ML estimates for materials that may not exist (not simulated directly):

ML-r²SCAN run on Ca3Y2Ge5 (Cmcm, No. 63) finished: resistivity ρ at 300 K = 67 micro-ohm cm